{"formula": "GeMg₂O₁₀Se₂Ti", "sg": "P1̄", "xc": "ML-HSE", "estimated E_gap [eV]": 4.3}